Q: What does ML-r²SCAN give for Sc<sub>5</sub>Al<sub>5</sub>Cr<sub>2</sub>Cd [F-43m]?
A: The Debye temperature is 465 K.

Q: What does ML-r²SCAN give for Sc<sub>3</sub>Zn<sub>2</sub>Al [Cmmm]?
A: The Debye temperature is 413 K.